1. BaRh2Si (P-3m1): ML-r²SCAN absorptive part of the interband relative permittivity at 1.5 eV 17.2